Estimates, from a fitted model

Columns: ML-estimated volume per atom [Å³]; ML-estimated formation energy [eV/atom]; ML-estimated Debye temperature [K]; ML-estimated modulus of rigidity [GPa]; ML-estimated bulk modulus [gigapascals]
TmRbTe2 | 36.0 -1.55 175 18.5 30.4
Cr2Co3Si3O12 | 9.87 -2.41 665 89 186
SnS0.97Se0.03 (Pnma) | 24.5 -0.53 222 21.7 35.5
Ti0.9W0.1Ni3 | 11.68 -0.42 475 97 202
Gd0.392Y0.588Eu0.01Tb0.01AlO3 | 10.49 -3.75 639 118 197
MgGeAs2 | 24.3 -0.34 296 27.4 63
ErK5SC4N2O7 | 16.63 -1.70 286 15.5 32.3
Na4Sb2N3O9F7 | 13.39 -1.52 267 12.4 25.6